# Approximate values from a learned model for possibly hypothetical materials (not calculations)

ML-r2SCAN+rVV10 with HSE06 band edges run on La-terminated La2SiO5(010) covered by Y(0001) finished: electron injection barrier = 1.3 eV
ML-r2SCAN+rVV10 with HSE06 band edges run on LaAlO3(11−20) covered by TiN(001) finished: electron injection barrier = 0.8 eV
ML-r2SCAN+rVV10 with HSE06 band edges run on Li3PO4(110) covered by Pd(111) finished: electron injection barrier = 5.2 eV
ML-r2SCAN+rVV10 with HSE06 band edges run on LiF(001) covered by Cd(0001) finished: electron injection barrier = 5.9 eV
ML-r2SCAN+rVV10 with HSE06 band edges run on CuAu(101) on Ca-ended CaSnO3(010) (orthorhombic perovskite structure) finished: electron injection barrier = 1.0 eV
ML-r2SCAN+rVV10 with HSE06 band edges run on Cu3Au(111) on YF3(001) (β-YF3 structure) finished: electron injection barrier = 4.6 eV
ML-r2SCAN+rVV10 with HSE06 band edges run on LiNbO3(11−20) covered by Ag(001) finished: electron injection barrier = 0.7 eV
ML-r2SCAN+rVV10 with HSE06 band edges run on ZnO(10−10) covered by RuAl(110) finished: electron injection barrier = 0.0 eV
ML-r2SCAN+rVV10 with HSE06 band edges run on BaF2(110) covered by Fe(110) finished: electron injection barrier = 3.0 eV
ML-r2SCAN+rVV10 with HSE06 band edges run on ZrSiO4(101) covered by NiAl(110) finished: electron injection barrier = 2.5 eV
ML-r2SCAN+rVV10 with HSE06 band edges run on KBr(110) covered by Ce(001) finished: electron injection barrier = 1.0 eV
ML-r2SCAN+rVV10 with HSE06 band edges run on Bi(0001) on Hf-ended SrHfO3(010) (orthorhombic perovskite structure) finished: electron injection barrier = 3.1 eV
ML-r2SCAN+rVV10 with HSE06 band edges run on CuAlO2(01−12) covered by Pb(001) finished: electron injection barrier = 1.4 eV
ML-r2SCAN+rVV10 with HSE06 band edges run on TiAl(101) on YTaO4(−111) (M′-fergusonite structure) finished: electron injection barrier = 1.3 eV
ML-r2SCAN+rVV10 with HSE06 band edges run on LaPO4(001) covered by NiAl(110) finished: electron injection barrier = 3.0 eV
ML-r2SCAN+rVV10 with HSE06 band edges run on Pt(111) on GeO2(100) (rutile structure) finished: electron injection barrier = 0.2 eV